Learned estimates of DFT results for known or invented materials (not first-principles results):

[ML-r2SCAN with HSE06 band edges] Sc3CoC4/AlGaN2 (0001) (remark: this method failed a lab check): electron barrier = 0.95 eV
[ML-DFT (r2SCAN)] Zr0.29Zn0.26Sc0.23Hf0.22O1.625 glass (remark: a learned potential made the glass): static dielectric constant = 20.3
[ML-DFT (r2SCAN)] TiSi/AlN (0001): interface energy = 2.23 J/m²
[ML-DFT (r2SCAN)] Zr6W2N9 [Immm]: shear modulus = 143 GPa
[ML-DFT (r2SCAN)] Ni2LaSc [Amm2]: estimated band gap = 0.00 eV
[ML-r2SCAN with HSE06 band edges] Ca3Se2S [Cc], sulfur antisite on the calcium site (S_Ca) (remark: further charges may be stable): transition level above valence band (+1/0) = 0.95 eV
[ML-DFT (r2SCAN)] CuCoSrGe2 [I-4m2]: bulk modulus = 73 GPa
[ML-DFT (r2SCAN)] CdYbGe [P-62m]: shear modulus = 42.6 GPa